| formula | symmetry | theory | estimated band gap with spin-orbit coupling [eV] |
|---|---|---|---|
| Au2 Ga2 Pt3 | R-3m, No. 166 | ML-DFT (r2SCAN) | 0.00 |
| Fe2 Na2 Se4 Sn1 | C2/m, No. 12 | ML-DFT (r2SCAN) | 0.53 |
| Co6 Mo1 Sc1 | R3, No. 146 | ML-DFT (r2SCAN) | 0.00 |
| Fe4 Nb5 Pd1 | C2/m, No. 12 | ML-DFT (r2SCAN) | 0.00 |